Surrogate-model predictions

| compound | space group | case | theory | remark | result |
|---|---|---|---|---|---|
| rutile TiO2 | - | Fe at an interstitial site adjacent to Ag substituting for Ti | ML-estimated HSE06 | - | complex binding energy, Ag_Ti(-3) + Fe_i(+1) → Ag_Ti–Fe_i(-2) 0.5 eV |
| zinc-blende CdTe | F-43m | Si on Cd's site next to interstitial Ni | ML-predicted HSE06 | - | binding energy (positive if they attract) (between neutral defects) 0.47 eV |
| SiO2 | P3221 | As_O with a neighbouring V_O [+3], α-quartz | ML-estimated r2SCAN | - | migration barrier 3.52 eV |
| w-AlN | - | substitutional Ge on the Al site in the first coordination shell of an interstitial Fe atom | ML-HSE06 | shallow levels aren't counted | thermodynamic charge transition level (+3/+2) from the valence band 0.53 eV |
| rutile GeO2 | - | complex of a Mg atom occupying a Ge site and an extra, interstitial Co atom | ML-predicted HSE06 | - | binding energy of the +3 complex 1.49 eV |
| θ-Al2O3 | - | first-neighbour pair formed by a single N atom replacing O and interstitial Cl | ML-estimated HSE06 | - | binding energy of the complex formed via N_O(-1) + Cl_i(-1) → N_O–Cl_i(-2) -0.2 eV |
| 3C-SiC | - | 1NN complex of the P-on-Si substitution with Cl on the C sublattice | ML-estimated HSE06 | shallow levels aren't counted | +3/+2 level relative to the VBM 0.47 eV |
| zinc-blende GaSb | F-43m | Be on Ga's site next to S on Sb's site | ML-estimated HSE06 | - | stabilization energy of the pair in Be_Ga(-1) + S_Sb(+1) → Be_Ga–S_Sb(0) 0.33 eV |
| InGaZnO4 | P2/m | Nb occupying one Zn site directly beside interstitial Co, an ordered alloy | ML-predicted HSE06 | shallow levels aren't counted | position of the +4/+3 level above the VBM 1.75 eV |
| 2H-WSe2 | P63/mmc | interstitial Cl next to interstitial K | surrogate HSE06 | - | charge-neutral pair binding energy 0.69 eV |
| ZnS | F-43m | migration of interstitial Li, zinc-blende, charge +1 | surrogate r2SCAN | - | activation energy for migration 0.59 eV |
| β-Si3N4 | P63/m | single Sn atom replacing Si and an empty N lattice site on neighbouring sites | ML-HSE06 | - | binding energy of the pair in charge state 0 1.97 eV |